Machine-learning estimates, not calculations

Formula & Method & Remark & Result \\
\hline
Ba (110)/YTaO₄ (010) (M′-fergusonite structure) interface & surrogate r²SCAN+rVV10 & this method failed a lab check: a work of adhesion's change between two substrates & work of interfacial separation per unit area 0.9 J/m2 \\
TiSi₂ (010) [Cmcm]/Sn (110) [I4₁/amd] junction & surrogate r²SCAN+rVV10 & - & interface separation energy 2 J/m2 \\
Cmcm YGe(010) on Pmmn Cu3Sn(001) & surrogate r²SCAN+rVV10 & - & interface separation energy 2.2 J/m2 \\
HoHg (110) [Pm3̄m]/RbF (100) [Fm3̄m] junction & surrogate r²SCAN+rVV10 & this method failed a lab check: work of separation & interface separation energy 0.6 J/m2 \\
RuO₂ (100) [P4₂/mnm]/LaCuOS (101) [P4/nmm] junction & surrogate r²SCAN+rVV10 & this method failed a lab check: work of separation & interface separation energy 1.8 J/m2 \\
PtTe (0001) [R3̄m]/CaH₂ (001) [Pnma] junction & surrogate r²SCAN+rVV10 & this method failed a lab check: work of separation & interface separation energy 0.5 J/m2 \\
YSi₂ (001) [I4₁/amd]/MgO₂H₂ (0001) [P3̄m1] junction & surrogate r²SCAN+rVV10 & this method failed a lab check: work of separation & interface separation energy 0.5 J/m2 \\
AgGaTe₂ (101) [I4̄2d]/GeSb₂Te₄ (0001) [R3̄m] junction & surrogate r²SCAN+rVV10 & - & interface separation energy 0.2 J/m2 \\
Ir(001) on KTaO3(110) (cubic perovskite structure) & surrogate r²SCAN+rVV10 & this method failed a lab check: a work of adhesion's change between two substrates & work of interfacial separation per unit area 1.3 J/m2 \\
CaMgC₂O₆ (101̄4) [R3̄]/BeSiN₂ (010) [Pna2₁] junction & surrogate r²SCAN+rVV10 & - & interface separation energy 0.8 J/m2 \\
RuAl (110)/NiSi (210) (MnP structure) interface & surrogate r²SCAN+rVV10 & this method has passed no lab check, and failed one on pairs that react & work of interfacial separation per unit area 3.7 J/m2 \\
HfO₂ (001) [P4₂/nmc]/ZrGeO₄ (001) [I4₁/a] junction & surrogate r²SCAN+rVV10 & - & interface separation energy 2.1 J/m2 \\
P-6m2 LiPd(0001) on Cmcm NbB(010) & surrogate r²SCAN+rVV10 & - & interface separation energy 4.1 J/m2 \\
Tc (101̄0) [P6₃/mmc]/RuAl₂ (111) [Fddd] junction & surrogate r²SCAN+rVV10 & this method failed a lab check: work of separation & interface separation energy 4 J/m2 \\
In (101) [I4/mmm]/Sr₃V₂O₈ (0001) [R3̄m] junction & surrogate r²SCAN+rVV10 & this method failed a lab check: work of separation & interface separation energy 0.5 J/m2 \\
Fm-3m ScS(100) on I-42d CuAlTe2(001) & surrogate r²SCAN+rVV10 & this method failed a lab check: work of separation & interface separation energy 0.4 J/m2 \\